Estimated by a model fitted to DFT

compound & theory & remark & result \\
\hline
trigonal GeO2 (10-10)/Ge2Sb2Te5 (0001) & ML-estimated r2SCAN+rVV10 & - & interface separation energy 0.74 J m⁻² \\
YGa2 (0001)/InN (0001)A & ML-estimated r2SCAN+rVV10 & this method failed a lab check: work of separation & interface separation energy 3.18 J m⁻² \\
ThO2 (111)–La (001) interface & ML-estimated r2SCAN+rVV10 & this method failed a lab check: a work of adhesion's change between two substrates & work of interfacial separation per unit area 1.28 J m⁻² \\
Ti2N (101)–Pb (111) interface & ML-estimated r2SCAN+rVV10 & this method has passed no lab check, and failed one on pairs that react & work of interfacial separation per unit area 1.99 J m⁻² \\